Surrogate-model predictions

Within ML-predicted HSE06, an In_Hf substitution next to an extra, interstitial Cr atom in baddeleyite-type HfO2 (remark: shallow levels aren't counted) is found to have a +3/+2 level, VBM-referenced of 1.36 eV.